# Neural-network predictions for real and hypothetical materials (not simulated directly)

ML-hybrid DFT (HSE06) run on orthorhombic Si4C2ON2 [#62] finished: predicted band gap Eg = 4.2 eV
ML-r²SCAN+rVV10 run on Mg–Hf–Al–O glass (23.7 at.% Mg, 12.3 at.% Hf, 6.3 at.% Al and 57.7 at.% O) (remark: a learned potential made the glass) finished: energy of formation from the elements = -3.3 eV atom⁻¹
ML-r²SCAN with HSE06 band edges run on interface between La2Sn5 and AlGaN2(0001) (remark: this method failed a lab check) finished: electron barrier height = 1.5 eV
ML-DD-r²SCANH with spin-orbit coupling run on RbNb3O8 [Ibam] finished: predicted band gap Eg = 4.8 eV
ML-DFT (r2SCAN) run on amorphous SiO2/HfO2 with a mixed-oxide dipole layer (75% V, 25% Ce) (remark: a learned potential made the glass; this method failed a lab check; the HfO2 is largely crystalline) finished: ΔVT = -0.36 V
ML-r²SCAN+U run on LiV4O4F [I4/m], (130) surface, from the bulk band edges finished: VBM depth below vacuum = 2.6 eV
ML-r²SCAN with hybrid band edges run on a-B0.8Ba0.2O1.02N0.25 on top of 4H-SiC (remark: a learned potential made the glass; this method failed a lab check) finished: conduction band offset (CBO, B0.8Ba0.2O1.02N0.25 relative to 4H-SiC) = 2.2 eV
ML-RPBE run on trigonal HgPdTeO6 [#163], (11-20) surface finished: RPBE adsorption energy of O = 2.9 eV
an ML model of a learned potential run on GeAsSe glass (atomic ratio Ge:As:Se = 17:26:57) finished: mass per unit volume = 4.1 g/cm3
ML-hybrid DFT (HSE06) run on monoclinic YCuF5 [#15] finished: ion-clamped dielectric constant = 2.2
ML-r²SCAN with HSE06 band edges run on orthorhombic Fe2RhBO6 [#59], boron antisite on the rhodium site, at the defect's most favorable μ limit (remark: further charges may be stable) finished: defect formation enthalpy with the Fermi energy at midgap = 2.0 eV
ML-DFT (r2SCAN) run on monoclinic Zr4CoBi [#11] finished: E_form = -0.2 eV atom⁻¹
ML-r²SCAN+rVV10 run on C9H19Ge10N [P-1] finished: average electron effective mass = 1.1 m0
ML-r²SCAN+rVV10 with HSE06 band edges run on tetragonal zinc tin diphosphide (ZnSnP2) [#122], phosphorus antisite on the zinc site, at the defect's most favorable μ limit (remark: further charges may be stable) finished: defect formation enthalpy with the Fermi energy at midgap = 2.2 eV
ML-DFT (r2SCAN) run on BaSi2Ge2O9 [Cc], at 300 K finished: lattice thermal conductivity without isotope scattering = 2.1 W m-1 K-1
ML-DFT (r2SCAN) run on rhombohedral Y2RuCu3 [#166], (20-25) surface finished: surface energy = 1.5 J/m2
ML-r²SCAN+rVV10 with HSE06 band edges run on Imma SiB3(110) on Fm-3m CaSe(100) finished: valence band step from CaSe to SiB3 = 0.8 eV
ML-DFT (r2SCAN) run on Y5Ga2Cu2Pt [R-3m] finished: ωp = 3.1 eV
ML-DFT (r2SCAN) run on monoclinic Sr2CaPd3O6 [#8] finished: ion-clamped dielectric constant = 5.7
ML-r²SCAN+rVV10 run on monolayer Sb2Te3 on Mo(111) finished: work of separation without relaxation = 3.2 J/m2
ML-r²SCAN with HSE06 band edges run on monoclinic LaBi2N3 [#11], carbon incorporated on the nitrogen sublattice (remark: further charges may be stable) finished: (0/−) charge transition level above the VBM = 0.4 eV
ML-r²SCAN+rVV10 run on hexagonal CaIr3B2 [#191], (21-30) surface finished: surface energy = 2.5 J/m2
ML-DFT (r2SCAN) run on cubic TiTaRe2 [#225], (1 1 1) surface finished: work function Φ = 4.0 eV
ML-r²SCAN+rVV10 with HSE06 band edges run on ML MoSSe (Se side down) on an Ir(100) electrode (remark: this method failed a lab check) finished: electron barrier height = 1.0 eV
ML-r²SCAN with HSE06 band edges run on Y2Au on Ge(111) (remark: this method failed a lab check) finished: electron barrier height = 0.3 eV
ML-HSE06 with spin–orbit coupling run on Ga0.1875In0.8125As–AlSb0.75As0.25 heterointerface on In0.625Al0.375As(001) (remark: this method failed a lab check) finished: conduction band step from In0.8125Ga0.1875As to AlAs0.25Sb0.75 = 1.1 eV
ML-r²SCAN+rVV10 with HSE06 band edges run on monolayer MoS2 on AuAl2(111) (remark: this method failed a lab check) finished: electron barrier height = 0.5 eV
ML-G0W0 with spin-orbit coupling run on triclinic Cs2Ca9La3Ga3Sn2Sb14 [#2] finished: predicted band gap Eg = 0.9 eV
ML-DFT (r2SCAN) run on ZnCoCuGa [F-43m] finished: ωp = 5.6 eV
ML-r²SCAN+rVV10 with HSE06 band edges run on BeTe(100) covered by Pd(111) (remark: this method failed a lab check) finished: electron barrier height = 2.0 eV
ML-DFT (r2SCAN) run on LaZn2 [P63/mmc], (10-10) surface finished: work function Φ = 2.7 eV
ML-hybrid DFT (HSE06) run on triclinic ZnGa3ON3 [#1], bromine incorporated on the oxygen sublattice (remark: further charges may be stable) finished: (+/0) charge transition level above the VBM = 2.6 eV